Surrogate-model predictions (not simulated directly).

* Zn5Ga8Al (I-4), (101) surface: ML-DFT-r2SCAN adsorption energy of CO by r2SCAN -0.61 eV